ErPd2Ge [Pnma, no. 62] by ML-DFT-r2SCAN → avg. Im ε_inter for λ from 800 to 2500 nm 29.5